Surrogate-model predictions

ML-r2SCAN+rVV10 predicts that YH2(110)/Os(10-10) has a work of separation W_sep of 2.68 J/m^2.
ML-r2SCAN+rVV10 predicts that HoS(100)/Cu2CdSnTe4(001) (remark: this method failed a lab check: work of separation) has a work of separation W_sep of 0.95 J/m^2.
ML-r2SCAN+rVV10 predicts that Pm-3m AuZn(111) on P63/mmc Mg(0001) has a work of separation W_sep of 2.29 J/m^2.
ML-r2SCAN+rVV10 predicts that CuAlTe2(110)/Na2Se(110) has a work of separation W_sep of 0.5 J/m^2.
ML-r2SCAN+rVV10 gives YCu5(10-10)/Ag3AsS4(010) (remark: this method failed a lab check: work of separation) a work of separation W_sep of 2.51 J/m^2.
ML-r2SCAN+rVV10 gives Ru(0001) on VN(001) (rock salt structure) (remark: this method has passed no lab check, and failed one on pairs that react) a work of separation W_sep of 2.86 J/m^2.
ML-r2SCAN+rVV10 predicts that Zr3AlN(001)/YI3(0001) (remark: this method failed a lab check: work of separation) has a work of separation W_sep of 0.44 J/m^2.
ML-r2SCAN+rVV10 predicts that ZrRu(100)/TaNi2(112) has a work of separation W_sep of 5.97 J/m^2.